Provenance: each value below was estimated by a machine-learned model emulating the named method, and none was calculated or measured. Some random noise has been added.

Question: For the Bi(0001)/Pd2Si(0001) (Fe2P structure) stack with S at 1.67 monolayer coverage between the layers (remark: this method has passed no lab check, and failed one on pairs that react), what is the work of separation (relaxed, with the impurity staying on whichever surface gives the lower energy) in surrogate r2SCAN+rVV10? Answer: 0.4 J/m2.
In the case of the 1NN complex of a single Mo interstitial with one Cu atom in an interstitial position in bixbyite In2O3, the pair stabilization energy (energy saved by combining two neutral defects into a neutral complex) from surrogate HSE06 is 0.35 eV.
The pair binding energy (neutral charge states, negative if unbound) that surrogate HSE06 assigns to Nb at a site normally held by Ge directly beside a single vanadium atom replacing Ge in Ge is 1.4 eV.
The predicted interfacial dopant segregation energy for Se on the Ge sublattice in the interfacial region of Cr/Ge(001) (remark: an idealized interface), using surrogate r2SCAN, is -2.63 eV.
